# Estimates from a network trained on simulations for real and hypothetical materials

Sc5Tl3 (space group I4/mcm); ML-r2SCAN; dip reflectivity R_dip: 37 %